Bear in mind that yttrium holmium silver germanide (Y8HoAgGe7) has an ML-estimated electrical resistivity of 123 μΩ cm. Bear in mind that Cs(NiZn)2 has an ML-estimated electrical resistivity of 34.4 μΩ cm.